{"formula": "ReAu5As3Sb9", "sg": "P-3", "case": "(10-11) face", "xc": "an ML model of the study of adsorption in HSE06 (starting from r2SCAN's structures)", "DFT-HSE06 adsorption energy of atomic nitrogen [eV]": 0.8}
{"formula": "Nd3MgZnRuO2F7", "sg": "P-1", "xc": "ML-r²SCAN", "effective mass of holes [m₀]": 6}
{"formula": "copper niobium fluoride CuNb3F18", "sg": "R-3", "xc": "ML-r2SCAN+rVV10", "shear modulus of elasticity [GPa]": 16}
{"formula": "C13H16O2", "sg": "P21", "xc": "ML-r²SCAN", "high-frequency dielectric constant": 2.7}
{"formula": "CsTaOCl4", "sg": "C2", "xc": "ML-r2SCAN+rVV10", "heat of formation [eV atom⁻¹]": -2.2}
{"formula": "monolayer BiOCl on VTe2", "xc": "ML-r2SCAN+rVV10", "unrelaxed W_sep [J m-2]": 0.2}
{"formula": "intermetallic Pu2ZnGa3", "sg": "P4/mmm", "case": "(100) face", "xc": "an ML model of the study of adsorption in HSE06+D4 (starting from r2SCAN's structures)", "hydrogen adsorption energy E_ads at the HSE06-D4 level [eV]": -0.6}
{"formula": "Na2Ca4Zn2CdMo2O14", "sg": "R3", "xc": "ML-r²SCAN", "high-frequency dielectric constant": 4.2}
{"formula": "BPSe4", "sg": "I-4", "case": "diffusion of interstitial selenium, path: the easiest", "xc": "ML-r2SCAN+rVV10 on a learned potential's paths", "migration energy ΔEm [eV]": 0.4}
{"formula": "Hf5Nb5V2C12", "sg": "R-3m", "case": "Nb and V on each other's sites, charge: 0", "xc": "ML-r²SCAN", "antisite pair formation energy (nearby sites) [eV]": -0.1}
{"formula": "potassium tantalum nickel arsenide K2TaNiAs2", "sg": "P-4m2", "xc": "ML-r2SCAN+rVV10", "heat of formation [eV atom⁻¹]": -0.5}
{"formula": "SiC6Sb2H18Cl4", "sg": "P21/c", "case": "(100) face", "xc": "ML-r2SCAN+rVV10", "IP [eV]": 6.2}
{"formula": "a-HfSiO4 covered by crystalline TaC, with 7 O/nm² at the interface", "xc": "ML-r²SCAN", "remark": "a learned potential made the glass", "rigid work of separation [J m-2]": 1.4}
{"formula": "As2S3 (010) (P21/c) deposited on GaAs (110) (F-43m), lattice match 3", "xc": "ML-r2SCAN+rVV10", "remark": "this method failed a lab check", "interfacial work of separation [J m-2]": 0.3}
{"formula": "MnCr2As2Au2O12", "sg": "Amm2", "xc": "ML-r²SCAN", "predicted bandgap energy [eV]": 0.3}
{"formula": "calcium gold telluride Ca2AuTe", "sg": "R-3m", "xc": "ML-r2SCAN+rVV10", "compression modulus [GPa]": 42}
{"formula": "ML MoSSe (S side down) supported on ZrSiS", "xc": "ML-r2SCAN+rVV10", "unrelaxed W_sep [J m-2]": 0.3}
{"formula": "glassy AlO0.4N0.74", "xc": "ML-r2SCAN+rVV10", "remark": "a learned potential made the glass", "formation energy per atom [eV atom⁻¹]": -2.0}
{"formula": "rubidium sodium erbium iodide RbNa2ErI6", "sg": "Pm-3m", "xc": "ML-r²SCAN", "high-frequency dielectric constant": 3.3}
{"formula": "LaYO3 (001) (Pnma) on a Bi2GeTe4 (0001) (R-3m) substrate", "xc": "ML-r2SCAN+rVV10 with HSE06 band edges", "valence band offset (LaYO3 relative to Bi2GeTe4) [eV]": -1.2}
{"formula": "glassy Ge24Te60S16 (at.%)", "xc": "an ML model of a learned potential", "mass density (ρ) [g cm⁻³]": 4.9}
{"formula": "Zr2Ga on Ge(001)", "xc": "ML-r2SCAN with HSE06 band edges", "remark": "this method failed a lab check", "n-type Schottky barrier height [eV]": 0.4}
{"formula": "La3Ir", "sg": "Pnma", "case": "(010) surface", "xc": "an ML model of the study of adsorption in HSE06 (starting from r2SCAN+rVV10's structures)", "DFT-HSE06 adsorption energy of atomic oxygen [eV]": -3.1}
{"formula": "Sr6LaYSn8Pd8", "sg": "Pmmm", "xc": "ML-r²SCAN", "Drude plasma frequency [eV]": 3.3}
{"formula": "iron tin sulfide FeSnS2", "sg": "P21/c", "xc": "ML-HSE", "predicted bandgap energy [eV]": 1.5}
{"formula": "NaAlPo2", "sg": "I-42d", "xc": "ML-r²SCAN", "electron effective mass [m₀]": 0.14}
{"formula": "cobalt in molybdenum at 600 K", "xc": "ML-r²SCAN", "GB segregation free energy [eV]": -1.1}
{"formula": "dysprosium indium sulfide Dy5InS4", "sg": "I4/m", "case": "(001) face", "xc": "ML-RPBE", "RPBE adsorption energy of N [eV]": -0.3}
{"formula": "hafnium niobium germanide HfNb2Ge", "sg": "Cmcm", "xc": "ML-r²SCAN", "compression modulus [GPa]": 163}
{"formula": "Ba2TiSiP4", "sg": "C2", "xc": "ML-r²SCAN", "high-frequency dielectric constant ε∞ (r2SCAN)": 10}
{"formula": "CrSb2F", "sg": "I4/mmm", "xc": "ML-r²SCAN", "predicted bandgap energy [eV]": 0.0}
{"formula": "intermetallic Ta2RuAl3", "sg": "P63/mmc", "xc": "ML-r²SCAN", "room-temperature resistivity [μΩ cm]": 45}